Estimates, from a fitted model

Each compound, then its ML-estimated E_g [electron volts]
Tl3Nb2CuS12, 1.23
CaFPrO2, 5.63
Cd6S5Cl2, 2.36
Mg4NaP3 (R-3m), 1.98
PbFe0.52Nb0.48O3, 2.07
TiSnRu2, 0.12
BiFe3O6, 1.98
B0.75Fe0.25SbO4, 2.67
CoTlCs2S4, 1.60
Sr2LuIrO6, 0.75
ZrRbAsO5, 4.72
Bi2OSe2, 0.64
RbErTe2, 2.41
GaCdNaSe3, 2.46
AlNa3O3, 4.65
LiYS2, 3.60